Approximate values from a learned model for materials that may not exist (not simulated directly):

ML-r2SCAN+rVV10 predicts that the (001) surface of AgBe2GaTe4 in I-42m has a surface formation energy of 0.62 J/m^2.

ML-r²SCAN gives Sb3Ag2Zn in Cmmm a shear modulus μ of 17.0 GPa.